Approximate values from a learned model for possibly hypothetical materials:

When CrRh2Pt (P4/mmm, #123) is calculated with ML-r2SCAN, the formation enthalpy is -0.24 eV/atom. When interstitial calcium diffusion in Ca2Pd2Al (C2/c, #15) (path: the easiest) is calculated with ML-r2SCAN on a learned potential's paths, the migration energy barrier is 0.22 eV. When Nd6RuO12 (Cm, #8) is calculated with ML-HSE06 (remark: 4f levels left out), the predicted bandgap is 1.64 eV. We ran ML-r2SCAN on Mg3Al7Si6Ir13 (R-3c, #167) and found that its shear elastic modulus is 85 GPa. When F on Te's site in Cu2InAlTe4 (I-42m) is calculated with ML-HSE06 (remark: further charges may be stable), the (0/-) CTL above the VBM is 0.58 eV. When tantalum ditelluride on top of boron arsenide (001) is calculated with ML-r2SCAN, the interface energy per unit area is 0.85 J/m^2. We ran ML-r2SCAN on a Hf4PtCu(010) slab (Cmmm, #65) and found that its work function φ is 4.30 eV. We ran ML-r2SCAN+rVV10 on amorphous SiBaON (35.4 at.% Si, 2.3 at.% Ba, 41.2 at.% O and 21.2 at.% N) (remark: a learned potential made the glass) and found that its ΔEf is -2.25 eV/atom.